Approximate values: calculated results with some random noise added.

Next is an AlGaP (81.25% Al)/AlAsP (81.25% P) heterostructure grown on GaP(001), where approximate HSE06 + spin-orbit coupling puts the ΔE_c (second layer relative to the first layer) at 0.02 eV.
Modelling HoMg(100) (Pm3̄m) on top of KAuO₂(010) (Pmmm) (remark: this method failed a lab check: a barrier's change between two metals on one substrate; 4f levels left out) with approximate r2SCAN+rVV10 with HSE06 band edges, one finds that the E_F − E_v at the interface is 1.02 eV.
Property: E_F − E_v at the interface; system: a PdZn contact to 6H-SiC(0001) (remark: this method failed its lab check); approximate r2SCAN with HSE06 band edges value: 1.40 eV.
If approximate r2SCAN is used for the C_O–Ta_Hf center in monoclinic HfO₂ (No. 14), the resulting E_rel (lowest found at r = 4.6 Å, q = -1, zero at the nearest pair) is about 1.10 eV.
Approximate HSE06 puts the association energy (energy released on pairing) for Hf_Al[-] + Hᵢ[-] ⇌ (Hf_Al–Hᵢ)[2-] for the Hf_Al–Hᵢ center in θ-Al₂O₃ at 0.1 eV.
This section concerns the B_Ga–O_As center in zinc blende GaAs (No. 216), whose metastable E(-/0) - E_VBM in approximate r2SCAN is 0.47 eV.
The approximate HSE06 value of the association energy (energy released on pairing) for neutral defects for the C_O–Si_Hf center in ZrHfO₄ (No. 7, ordered alloy phase) is 1.93 eV.
If approximate HSE06 is used for the O_N–Va_Si center in sinoite (Si₂N₂O) (remark: O_N–v_Si can rearrange into a lower defect; the host may rearrange around v_Si(-2); v_Si can rearrange into a lower defect), the resulting association energy (energy released on pairing) for O_N[+] + Va_Si[2-] ⇌ (O_N–Va_Si)[-] is about 3.15 eV.
